Surrogate-model predictions

We ran estimated r2SCAN+rVV10 on hexagonal Sc₅Si₃(101̄0) grown on cubic GaAs(110) (remark: this method failed a lab check: work of separation) and found that its work of separation is 2.14 J/m^2.
When I4/mmm Ca4As2O(101) on I-4 InPS4(100) is calculated with estimated r2SCAN+rVV10, the work of separation is 0.52 J/m^2.
We ran estimated r2SCAN+rVV10 on hexagonal Pt₂Si₃(101̄0) grown on tetragonal BaTiO₃(100) (remark: this method failed a lab check: work of separation) and found that its work of separation is 1.4 J/m^2.
We ran estimated r2SCAN+rVV10 on tetragonal NbAs(101) grown on tetragonal SrGa₄(101) and found that its work of separation is 2.11 J/m^2.
We ran estimated r2SCAN+rVV10 on F-43m CdTe(110) on P63/mmc TlInS2(0001) and found that its work of separation is 0.21 J/m^2.
We ran estimated r2SCAN+rVV10 on cubic Ir(110) grown on cubic Na₂Se(110) (remark: this method failed a lab check: work of separation) and found that its work of separation is 1.6 J/m^2.
When Mn5Si3-type Y₅Si₃(101̄0) grown on tetragonal Sn(101) is calculated with estimated r2SCAN+rVV10, the work of separation is 2.33 J/m^2.
When α-Tl(0001) grown on zircon-type YVO₄(100) is calculated with estimated r2SCAN+rVV10 (remark: this method failed a lab check: work of separation), the work of separation is 0.48 J/m^2.
We ran estimated r2SCAN+rVV10 on D03-ordered Fe₃Al(111) grown on hexagonal YSi₂(112̄0) and found that its work of separation is 3.45 J/m^2.
We ran estimated r2SCAN+rVV10 on MgCu2-type ScNi₂(111) grown on trigonal Ta₂C(0001) and found that its work of separation is 5.19 J/m^2.
When low-BaSi₂O₅(100) grown on hexagonal ZnS(0001)A [4H polytype] is calculated with estimated r2SCAN+rVV10, the work of separation is 0.23 J/m^2.
We ran estimated r2SCAN+rVV10 on Fd-3m Si(111) on F-43m GaP(111)A and found that its work of separation is 1.98 J/m^2.
We ran estimated r2SCAN+rVV10 on the Tl(0001)–Ta-ended Ta₂AlC(0001) (211 MAX structure) interface (remark: this method has passed no lab check, and failed one on pairs that react) and found that its work of separation is 2.17 J/m^2.
When P-3m1 HfS2(0001) on P63/mmc MoS2(0001) is calculated with estimated r2SCAN+rVV10, the work of separation is 0.28 J/m^2.
We ran estimated r2SCAN+rVV10 on tetragonal Hf₅Te₄(110) grown on hexagonal CaP(101̄0) (remark: this method failed a lab check: work of separation) and found that its work of separation is 1.56 J/m^2.
When Pm-3m Sc3InN(100) on I4/mmm Ca4As2O(001) is calculated with estimated r2SCAN+rVV10 (remark: this method failed a lab check: work of separation), the work of separation is 1.58 J/m^2.